Machine-learning estimates for known or invented materials

We ran an ML model of a dielectric-dependent hybrid+SOC on PbZrO<sub>3</sub>/La<sub>0.5</sub>Y<sub>0.5</sub>LuO<sub>3</sub> grown on La<sub>0.5</sub>Y<sub>0.5</sub>ScO<sub>3</sub>(001) (remark: this method failed a lab check) and found that its hole barrier from the first layer into the second is 0.2 eV. We ran ML-r2SCAN+rVV10 on orthorhombic lanthanum gold sulfide (LaAu<sub>3</sub>S<sub>3</sub>) (Fddd, no. 70) and found that its formation energy is -0.9 eV per atom. We ran ML-DFT (r2SCAN) on tetragonal ScZrVNi intermetallic (P-42m, no. 111) and found that its plasma frequency is 2.4 eV. We ran ML-DFT (r2SCAN) on a Gd contact on N-terminated diamond (001) and found that its interface energy is 0.1 J/m². When the (311) face of cubic SrNi<sub>2</sub> intermetallic (Fd-3m, no. 227) is calculated with an ML model of the study of adsorption in HSE06+D4 (starting from r2SCAN's structures), the adsorption energy of HCOO by HSE06+D4 is -3.6 eV. We ran ML-DFT (r2SCAN) on the (112) face of tetragonal indium aluminum oxide (In<sub>7</sub>AlO<sub>12</sub>) (P-4m2, no. 115) (from the bulk band edges) and found that its ionization energy is 6.7 eV. We ran ML-hybrid DFT (HSE06) on triclinic PtO<sub>2</sub>Br<sub>2</sub> (P-1, no. 2) and found that its estimated band gap is 1.5 eV. When TiSi2 on InP(001) is calculated with ML-DFT (r2SCAN), the interface energy is 0.8 J/m². We ran ML-DFT (r2SCAN) on triclinic yttrium gallium niobium oxide (Y<sub>7</sub>GaNb<sub>8</sub>O<sub>32</sub>) (P1, no. 1) and found that its bulk modulus is 152 GPa. We ran ML-DFT (r2SCAN) on Ca8HfHg7Au4 (P4mm) and found that its phonon-limited resistivity at 300 K is 31 μΩ cm. We ran ML-r2SCAN with HSE06 band edges on a P<sub>Si</sub> center in tetragonal Ga<sub>2</sub>SiSe (I-42d, no. 122) (at the defect's most favorable μ limit) (remark: further charges may be stable) and found that its formation energy with Fermi level in mid gap is 0.7 eV. We ran ML-DFT (r2SCAN) on cubic palladium indium boride (Pd<sub>6</sub>In<sub>2</sub>B) (Fm-3m, no. 225) and found that its estimated band gap is 0.0 eV.